Q: What does ML-r2SCAN meta-GGA give for RhPdIr$_7$Sn$_7$In$_8$ (R$\bar{3}$m, No. 166)?
A: The plasma frequency is 4.6 eV.

Task: estimate the ML-r2SCAN meta-GGA result for NbNiCuZn (F-43m).
Answer: plasma frequency 2.7 eV

Q: What does ML-r2SCAN meta-GGA give for RhFe$_3$Zr$_2$ (P6$_3$/mmc, No. 194)?
A: The plasma frequency is 2.6 eV.

Task: estimate the ML-r2SCAN meta-GGA result for Rh$_{13}$Zn$_{15}$Zr$_6$Mg$_{18}$ (Cmmm, No. 65).
Answer: plasma frequency 2.8 eV

Task: estimate the ML-r2SCAN meta-GGA result for Ca2Hf3TiZn17 (R-3m).
Answer: plasma frequency 3.1 eV

Q: What does ML-r2SCAN meta-GGA give for FeAuPd$_2$ (P4/mmm, No. 123)?
A: The plasma energy in r2SCAN is 5.8 eV.

Q: What does ML-r2SCAN meta-GGA give for Ca$_2$Ge$_3$As$_6$Pd$_{12}$Pb (Pm, No. 6)?
A: The plasma frequency is 3.2 eV.

Task: estimate the ML-r2SCAN meta-GGA result for ZnCuSiNi$_3$ (Pnnm, No. 58).
Answer: plasma frequency 5.0 eV

Task: estimate the ML-r2SCAN meta-GGA result for ZnCu$_2$Sc$_8$ (C2/m, No. 12).
Answer: plasma frequency 1.6 eV

Q: What does ML-r2SCAN meta-GGA give for BiPd$_2$Sr (Pnma, No. 62)?
A: The plasma frequency is 2.4 eV.

Q: What does ML-r2SCAN meta-GGA give for YGaGe (Imma)?
A: The plasma frequency is 3.2 eV.

Q: What does ML-r2SCAN meta-GGA give for Rh$_6$VTi (P4/mmm, No. 123)?
A: The plasma frequency is 5.4 eV.